ML estimates

| crystal | symmetry | method | remark | result |
|---|---|---|---|---|
| Pd(111) on Al2O3(100) (β-gallia structure) | - | ML-r²SCAN+rVV10 with HSE06 band edges | - | electron barrier 3.27 eV |
| R-3m RbTbSe2(10-11) on Cmcm CaSO4(100) | - | ML-r²SCAN+rVV10 with HSE06 band edges | 4f levels left out | valence offset (film less substrate) 3.73 eV |
| a-Ta0.07As0.45Te0.31Se0.17 | - | ML-r²SCAN+rVV10 | a learned potential made the glass | Young's modulus 21.5 GPa |
| HgAg2SiSe2S2 | C2 | ML-r²SCAN+rVV10 | - | bulk modulus 50.1 GPa |
| Co0.64Ni0.24Nb0.12 metallic glass | - | ML-r2SCAN | a learned potential made the glass | density 8.96 g/cm³ |
| In(101) bonded to BeAl2O4(101) | - | ML-r²SCAN+rVV10 | this method failed a lab check | work of separation 0.71 J/m² |
| cubic MgS(100)/cubic InP(111)B heterostructure | - | ML-r²SCAN+rVV10 with HSE06 band edges | - | valence offset (film less substrate) -1.37 eV |
| Ni9ZrHf2(11-20) | P63/mmc | ML-r2SCAN | - | work function 4.29 eV |